Within ML-DFT (r2SCAN), Na$_{8}$SiSe$_{6}$ (P6$_{3}$cm, hexagonal) is found to have a mean lattice thermal conductivity with one isotope of each element at 300 K by the Boltzmann equation in r2SCAN of 0.9 W/(m K).